Estimated by a model fitted to DFT

At the surrogate HSE06 level, interstitial Cu beside interstitial Cl in silicon (remark: shallow levels aren't counted) shows a location of ε(+1/0) above the valence band edge of 0.7 eV.
At the ML-HSE06 level, the C_O-Fe_i pair in monoclinic ZrO2 (remark: shallow levels aren't counted) shows a transition level above valence band (+8/+7) of 1.57 eV.
According to surrogate HSE06, Lu on Hf's site next to Nb on Hf's site in polar orthorhombic HfO2 (remark: shallow levels aren't counted) has a transition level above valence band (0/-1) of 4 eV.
At the ML-estimated HSE06 level, the 1NN complex of the Li interstitial with one N atom in place of a host As atom in cubic BAs [F-43m] shows a binding energy for all-neutral constituents of 1.11 eV.
At the surrogate r2SCAN level, the Hf_Ca-V_Ca pair in the 0 charge state in CaF2 [Fm-3m] (fluorite-type) shows a diffusion barrier of 2.79 eV.
According to ML-predicted HSE06, Sb on Al's site next to Zr on Al's site in alpha-Al2O3 [R-3c] (remark: shallow levels aren't counted) has a E(+1/0) − E_VBM of 5.88 eV.
At the ML-predicted HSE06 level, Ca occupying one Ge site and Na at a site normally held by Ge side by side in quartz-type GeO2 shows a binding energy (positive if they attract) (Fermi level at mid-gap) of 2.19 eV.
At the ML-estimated HSE06 level, the first-neighbour pair formed by P on the O sublattice and Zr occupying one Si site in α-quartz SiO2 (remark: shallow levels aren't counted) shows a transition level above valence band (+1/0) of 3.22 eV.
At the ML-estimated HSE06 level, the Ag_Al-As_Al pair in zinc-blende AlAs shows a binding energy (positive if they attract) (Fermi level at the conduction band's bottom) of 0.21 eV.
At the ML-HSE06 level, Be on B's site next to Na on B's site in c-BN (remark: shallow levels aren't counted) shows a +1/0 charge-state transition energy above the VBM of 0.33 eV.
At the ML-predicted HSE06 level, Ag on Si's site next to Bi on Si's site in 3C-SiC (remark: shallow levels aren't counted) shows a ε(0/-1) − E_V of 1.1 eV.
According to estimated HSE06, the nearest-neighbour pair of substitutional S on the Se site and Mg occupying one W site in 2H-WSe2 has a neutral complex dissociation energy of 0.53 eV.
At the estimated HSE06 level, the C_Te-Cl_Te pair in cubic ZnTe shows an energy released by the reaction C_Te(-2) + Cl_Te(+1) → C_Te–Cl_Te(-1) of 0.67 eV.
According to ML-HSE06, the first-neighbour pair formed by a single O interstitial and Be occupying one Ga site in monoclinic Ga2O3 has a neutral binding energy of 1.58 eV.
At the ML-HSE06 level, the nearest-neighbour pair of a single C atom replacing N and the N interstitial in hexagonal GaN shows a fixed-charge binding energy for C_N(+1) + N_i(+2) → C_N–N_i(+3) of 3.26 eV.
According to surrogate HSE06, W occupying one Ga site directly beside Nb substituting for In in InGaZnO4 [P2/m] (an ordered alloy) has a binding energy associated with Nb_In(+2) + W_Ga(+2) → Nb_In–W_Ga(+4) of -0.94 eV.